According to ML-r2SCAN meta-GGA, Co3Al (No. 63) has a plasma frequency of 5.91 eV. At the ML-r2SCAN meta-GGA level, Th2Nb2P3 (No. 162) shows a plasma frequency of 3.05 eV. According to ML-r2SCAN meta-GGA, Y2P5Pd21Pb (No. 12) has a plasma frequency of 2.87 eV. At the ML-r2SCAN meta-GGA level, CaAl10Cr2Ge10 (P3121) shows a plasma frequency of 1.63 eV. According to ML-r2SCAN meta-GGA, NaCa4Ni6Bi3Sb6 (No. 194) has a plasma frequency of 3.16 eV. At the ML-r2SCAN+U level, CMnIrO6 (No. 163) shows a plasma frequency of 1.51 eV. According to ML-r2SCAN meta-GGA, SrNiPdIn5 (No. 44) has a plasma frequency of 4.69 eV. According to ML-r2SCAN meta-GGA, Sc2Ni9In (P4mm) has a plasma frequency of 2.99 eV. According to ML-r2SCAN meta-GGA, Ti3Rh12Si (P4/mmm) has a plasma frequency of 4.68 eV. At the ML-r2SCAN meta-GGA level, Ca6Zn12Ga11Pt4 (No. 12) shows a plasma frequency of 4.05 eV. At the ML-r2SCAN meta-GGA level, MgPd3P2 (C2/m) shows a plasma frequency of 3.12 eV. At the ML-r2SCAN+rVV10 level, Ta2VSe2S4 (No. 6) shows a plasma frequency of 1.28 eV. According to ML-r2SCAN meta-GGA, Zr4MnPd (No. 12) has a plasma frequency of 2.98 eV. At the ML-r2SCAN meta-GGA level, Ba4As8PdRh7 (No. 12) shows a plasma frequency of 2.76 eV. According to ML-r2SCAN meta-GGA, Sc3Ru2Ir (P-3m1) has a plasma frequency of 6.45 eV. At the ML-r2SCAN meta-GGA level, VCo5 (Cmmm) shows a plasma frequency of 4.37 eV. According to ML-r2SCAN meta-GGA, TaMo2S6 (No. 193) has a plasma energy in r2SCAN of 1.62 eV. According to ML-r2SCAN meta-GGA, Ba6MgRh2 (No. 12) has a plasma frequency of 1.91 eV. According to ML-r2SCAN meta-GGA, YIrPdSi2 (No. 119) has a plasma frequency of 4.33 eV. According to ML-r2SCAN meta-GGA, Ti7ZnIr8 (P21/m) has a plasma frequency of 2.98 eV. At the ML-r2SCAN meta-GGA level, V2NiMg9 (No. 123) shows a plasma frequency of 2.76 eV. At the ML-r2SCAN meta-GGA level, SrCu3Ga3 (No. 59) shows a plasma frequency of 4.84 eV. According to ML-r2SCAN meta-GGA, Co4AlSi5 (No. 31) has a plasma frequency of 3.69 eV. At the ML-r2SCAN meta-GGA level, Ca3Ti2Al2Si8 (No. 166) shows a plasma energy in r2SCAN of 2.21 eV. At the ML-r2SCAN meta-GGA level, Ta3RhPt2 (No. 155) shows a plasma frequency of 3.86 eV. According to ML-r2SCAN meta-GGA, MnZnIn2CoAg8 (P-42m) has a plasma frequency of 5.40 eV. At the ML-r2SCAN meta-GGA level, Sr5Sn (No. 65) shows a plasma frequency of 1.89 eV. At the ML-r2SCAN meta-GGA level, NdW9Al2 (No. 3) shows a plasma frequency of 2.87 eV. At the ML-r2SCAN+rVV10 level, Nd9Y3Be2Se12S (No. 65) shows a plasma frequency of 3.24 eV. According to ML-r2SCAN meta-GGA, Th6Mn2Si2Ge3 (No. 12) has a plasma frequency of 1.43 eV. At the ML-r2SCAN meta-GGA level, HfTiN2 (Pnma) shows a plasma frequency of 3.03 eV. According to ML-r2SCAN meta-GGA, Fe7Cu2 (No. 69) has a plasma frequency of 6.08 eV.